Machine-learning estimates, not calculations

Calculations on I4/mmm TaNi2(110) on R-3m NaHoS2(0001) with ML-estimated r2SCAN+rVV10 (remark: this method failed a lab check: work of separation) yield a work of separation of 1.05 J/m².
With ML-estimated r2SCAN+rVV10, we obtain for Pm-3n Mo3Ga(110) on Pm-3m SrHg(111) a work of separation of 2.43 J/m².
Calculations on the orthorhombic ScGe (001)/orthorhombic Sr$_2$Si (001) interface with ML-estimated r2SCAN+rVV10 (remark: this method failed a lab check: work of separation) yield a work of separation of 1.19 J/m².
With ML-estimated r2SCAN+rVV10, we obtain for Pm-3n W(110) on Ibam V6Si5(010) a work of separation of 5.8 J/m².